Estimated by a model fitted to DFT

Formula & Theory & Remark & Result \\
\hline
Cu(110) (Fm-3m) on top of KErS2(10-14) (R-3m) & ML-predicted r²SCAN+rVV10 & this method failed a lab check: work of separation & ideal work of separation (W_sep) 1.13 J m-2 \\
B13C2(0001) (R-3m) on top of TaIr3(111) (Pm-3m) & ML-predicted r²SCAN+rVV10 & - & ideal work of separation (W_sep) 5 J m-2 \\
Co(100) (Fm-3m) on top of BN(100) (F-43m) & ML-predicted r²SCAN+rVV10 & this method failed a lab check: work of separation & ideal work of separation (W_sep) 3.96 J m-2 \\
Cmcm Pd3S(001) on P-3m1 CaMg2N2(0001) & ML-predicted r²SCAN+rVV10 & this method failed a lab check: work of separation & ideal work of separation (W_sep) 1.62 J m-2 \\
Mn5Ge3(10-10) (P63/mcm) on top of BaS3(001) (P-421m) & ML-predicted r²SCAN+rVV10 & this method failed a lab check: work of separation & ideal work of separation (W_sep) 1.47 J m-2 \\
ScSi(111) (Cmcm) on top of HfS3(001) (P21/m) & ML-predicted r²SCAN+rVV10 & this method failed a lab check: work of separation & ideal work of separation (W_sep) 0.99 J m-2 \\
Co(111) (Fm-3m) on top of CdTe(111)A (F-43m) & ML-predicted r²SCAN+rVV10 & this method failed a lab check: work of separation & ideal work of separation (W_sep) 1.57 J m-2 \\
P63/mmc AuSn(10-11) on Pm-3m YMg(110) & ML-predicted r²SCAN+rVV10 & - & ideal work of separation (W_sep) 2.37 J m-2 \\
Im-3m Nb(110) on Cmcm ZrGe2(021) & ML-predicted r²SCAN+rVV10 & - & ideal work of separation (W_sep) 3.38 J m-2 \\
ZrB2(10-11) (P6/mmm) on top of Ta2C(0001) (P-3m1) & ML-predicted r²SCAN+rVV10 & - & ideal work of separation (W_sep) 4.65 J m-2 \\
HfSi(001) (Pnma) on top of 4H SiC(11-20) & ML-predicted r²SCAN+rVV10 & this method failed a lab check: work of separation & ideal work of separation (W_sep) 2.3 J m-2 \\
Re(0001) (P63/mmc) on top of Zr9S2(101) (I41/amd) & ML-predicted r²SCAN+rVV10 & - & ideal work of separation (W_sep) 4.05 J m-2 \\
R-3 Te4O9(0001) on Fm-3m Rb2S(111) & ML-predicted r²SCAN+rVV10 & - & ideal work of separation (W_sep) 0.61 J m-2 \\
P63/mmc Ru2B3(10-10) on Pnma Cr3C2(101) & ML-predicted r²SCAN+rVV10 & - & ideal work of separation (W_sep) 5.32 J m-2 \\
Li3N(10-10) (P6/mmm) on top of Cs2PbCl6(110) (Fm-3m) & ML-predicted r²SCAN+rVV10 & - & ideal work of separation (W_sep) 1.22 J m-2 \\
P42/mnm Ti2N(110) on Fm-3m PmPo(100) & ML-predicted r²SCAN+rVV10 & - & ideal work of separation (W_sep) 2.15 J m-2 \\
Pnma SrZrO3(001) on Cc BiScO3(010) & ML-predicted r²SCAN+rVV10 & - & ideal work of separation (W_sep) 2.41 J m-2 \\
Pnma SrRuO3(010) on Pm-3m ScPt3(110) & ML-predicted r²SCAN+rVV10 & - & ideal work of separation (W_sep) 2.92 J m-2 \\
SrTiO3(100) (Pm-3m) on top of SrNiF6(11-20) (R-3m) & ML-predicted r²SCAN+rVV10 & - & ideal work of separation (W_sep) 1.29 J m-2 \\
Sc5Ge3(10-11) (P63/mcm) on top of Mo(110) (Im-3m) & ML-predicted r²SCAN+rVV10 & - & ideal work of separation (W_sep) 3.16 J m-2 \\
Cu(001) coating on IrSi(011) (MnP type) & ML-predicted r²SCAN+rVV10 & this method has passed no lab check, and failed one on pairs that react & separation work 3.09 J m-2 \\
I-42d CuGaSe2(101) on F-43m BeTe(110) & ML-predicted r²SCAN+rVV10 & - & ideal work of separation (W_sep) 0.33 J m-2 \\
Ti9Se2(010) (Pbam) on top of Zr9S2(001) (I41/amd) & ML-predicted r²SCAN+rVV10 & - & ideal work of separation (W_sep) 2.79 J m-2 \\
TaN(11-20) (P-6m2) on top of TaIr3(110) (Pm-3m) & ML-predicted r²SCAN+rVV10 & - & ideal work of separation (W_sep) 4.84 J m-2 \\